Surrogate-model predictions

Task: estimate the ML-predicted HSE06 result for Se substituting for O next to an extra, interstitial Li atom in monoclinic HfO2 (remark: shallow levels aren't counted).
Answer: position of the +1/-1 level above the VBM 5.25 eV